Approximate values: calculated results with some random noise added.

For the electron barrier from the lower sheet into the upper of a PtSTe/Mo0.75W0.25S2 van der Waals heterostructure, approximate r2SCAN+rVV10 with HSE06 band edges yields about 0.23 eV.
Method: approximate HSE06; property: binding energy (positive if they attract) (between neutral defects); structure: N_S–Se_S in 2H-moly disulfide; value: 0.28 eV.
Entry for a Ge/Al0.0625Ga0.9375As heterostructure (substrate: Zn0.625Mg0.375Se(110)) (remark: this method failed a lab check: barrier for electrons): approximate HSE06+SOC electron barrier from the first layer into the second = -0.04 eV.
Here the electron barrier for Sc5Sn3 on ZnO(10-10) (remark: this method failed its lab check) is given by approximate r2SCAN with HSE06 band edges as about -0.5 eV.
For an interstitial copper atom at the interface of InAs grown on (001)-oriented GaSb (areal density 1.33 × 10¹⁴ cm⁻²), we find the approximate r2SCAN segregation energy (from the interior of GaSb) to be about -0.12 eV.
The entry for Mg_B–Si_B in cubic boron nitride records the approximate HSE06 binding energy (positive if they attract) (between neutral defects) as about 5.9 eV.
The approximate r2SCAN prediction for the free energy of segregation to grain boundaries of N in hcp Co at 700 K is -0.11 eV.
Approximate r2SCAN | C_O–La_Zr in ordered Hf0.5Zr0.5O2 (#7, ordered alloy phase) | lowest energy found relative to the nearest pair (charge -3, 4.23 Å apart) | -0.6 eV
Note on Cu as an interstitial at the interface of Si on Si0.75Ge0.25(001) (1.66×10¹⁴ per cm²) (remark: the alloy is an ordered stand-in): partition energy (inside Si less inside Si0.75Ge0.25) with approximate r2SCAN is about -0.09 eV.
For reference, the approximate HSE06 metastable transition level above valence band (0/-1) for the point defect Li_i in alpha-quartz silicon(IV) oxide (remark: the host may rearrange around Li_i(-1)) is 6.0 eV.
